Estimates for ideal, clean interfaces

When hexagonal MoC (10-10)/β-DyH₂ (110) is calculated with ML-r2SCAN+rVV10, the work of interfacial separation is 2.5 J m⁻².

We ran ML-r2SCAN+rVV10 on Ni(001) on TaC(001) (rock salt structure) (remark: this method has passed no lab check, and failed one on pairs that react) and found that its work of separation (WoS) is 3.4 J m⁻².

When t-ZrO₂ (001)/bixbyite Lu₂O₃ (100) is calculated with ML-r2SCAN+rVV10, the work of interfacial separation is 2.2 J m⁻².

We ran ML-r2SCAN+rVV10 on Fd-3m ScNi2(111) on I4/mmm NbPd3(112) and found that its work of interfacial separation is 4.2 J m⁻².

When tetragonal Nb₅Te₄ (110)/bcc Cr (110) is calculated with ML-r2SCAN+rVV10, the work of interfacial separation is 1.9 J m⁻².

When the TiAl (101)–WB (112) interface is calculated with ML-r2SCAN+rVV10 (remark: this method has passed no lab check, and failed one on pairs that react), the work of separation (WoS) is 4.2 J m⁻².

When body-centered cubic Li (110)/orthorhombic Ca₂Si (100) is calculated with ML-r2SCAN+rVV10 (remark: this method failed a lab check: work of separation), the work of interfacial separation is 1 J m⁻².

When R3m NiS(10-11) on Fm-3m PbS(100) is calculated with ML-r2SCAN+rVV10 (remark: this method failed a lab check: work of separation), the work of interfacial separation is 0.5 J m⁻².

We ran ML-r2SCAN+rVV10 on B1 ThSe (100)/orthorhombic MoGe₂ (001) and found that its work of interfacial separation is 2.2 J m⁻².

When L12 ScRh₃ (100)/cubic LaRu₂ (100) is calculated with ML-r2SCAN+rVV10, the work of interfacial separation is 4.3 J m⁻².

We ran ML-r2SCAN+rVV10 on cubic Laves phase LuIr₂ (110)/cubic CdTe (110) (remark: this method failed a lab check: work of separation) and found that its work of interfacial separation is 1.9 J m⁻².

When orthorhombic YFeO₃ (100)/cubic InAs (110) is calculated with ML-r2SCAN+rVV10, the work of interfacial separation is 0.8 J m⁻².

When orthorhombic Ag₃PS₄ (010)/t-ZrO₂ (101) is calculated with ML-r2SCAN+rVV10, the work of interfacial separation is 0.7 J m⁻².

When Fm-3m Co2MnSi(110) on P21/c MoO2(010) is calculated with ML-r2SCAN+rVV10, the work of interfacial separation is 1.8 J m⁻².

We ran ML-r2SCAN+rVV10 on the Ni (111)–LiCl (001) interface (remark: this method failed a lab check: a work of adhesion's change between two substrates) and found that its work of separation (WoS) is 0.5 J m⁻².

We ran ML-r2SCAN+rVV10 on hexagonal HfB₂ (10-11)/tetragonal CoPt (100) and found that its work of interfacial separation is 4.2 J m⁻².

We ran ML-r2SCAN+rVV10 on P4/mbm YB4(100) on Im-3m Mo(110) and found that its work of interfacial separation is 3.1 J m⁻².

When face-centered cubic Pt (100)/cubic V₃Si (110) is calculated with ML-r2SCAN+rVV10, the work of interfacial separation is 6.2 J m⁻².

When cubic RuAl (111)/monoclinic Ba₂TiO₄ (001) is calculated with ML-r2SCAN+rVV10 (remark: this method failed a lab check: work of separation), the work of interfacial separation is 1.1 J m⁻².

We ran ML-r2SCAN+rVV10 on A15 W (110)/hexagonal MoP (10-11) and found that its work of interfacial separation is 4.4 J m⁻².

We ran ML-r2SCAN+rVV10 on Pm-3m CsCl(110) on Cmcm BaPdS2(110) and found that its work of interfacial separation is 0.4 J m⁻².

When Ir(111) on OsO2(101) (rutile structure) is calculated with ML-r2SCAN+rVV10 (remark: this method has passed no lab check, and failed one on pairs that react), the work of separation (WoS) is 2.5 J m⁻².

When fcc Cu (110)/tetragonal BaTiO₃ (110) is calculated with ML-r2SCAN+rVV10 (remark: this method failed a lab check: work of separation), the work of interfacial separation is 1.1 J m⁻².

We ran ML-r2SCAN+rVV10 on trigonal GaPO₄ (10-10)/hexagonal BaNiO₃ (10-10) and found that its work of interfacial separation is 0.5 J m⁻².

When Fd-3m ZrW2(100) on Fm-3m Cs2TeBr6(100) is calculated with ML-r2SCAN+rVV10 (remark: this method failed a lab check: work of separation), the work of interfacial separation is 0.7 J m⁻².

We ran ML-r2SCAN+rVV10 on B2 LiTl (111)/orthorhombic SiSe₂ (010) (remark: this method failed a lab check: work of separation) and found that its work of interfacial separation is 0.5 J m⁻².

We ran ML-r2SCAN+rVV10 on tetragonal TiAl (110)/tetragonal Pb₂ZrTiO₆ (100) [perovskite (110)] (remark: this method failed a lab check: work of separation) and found that its work of interfacial separation is 2.5 J m⁻².

We ran ML-r2SCAN+rVV10 on hexagonal Ru (0001)/tetragonal Ti₂N (111) and found that its work of interfacial separation is 4.8 J m⁻².

When trigonal SrZn₂P₂ (0001)/cubic CuI (111)B is calculated with ML-r2SCAN+rVV10, the work of interfacial separation is 0.6 J m⁻².

When cubic TaC (100)/α-Ga (001) is calculated with ML-r2SCAN+rVV10, the work of interfacial separation is 1.4 J m⁻².

We ran ML-r2SCAN+rVV10 on cubic YPt₃ (100)/trigonal Hf₂N₂S (01-11) (remark: this method failed a lab check: work of separation) and found that its work of interfacial separation is 2 J m⁻².

We ran ML-r2SCAN+rVV10 on orthorhombic TiGe₂ (010)/columbite-type MgNb₂O₆ (100) (remark: this method failed a lab check: work of separation) and found that its work of interfacial separation is 0.8 J m⁻².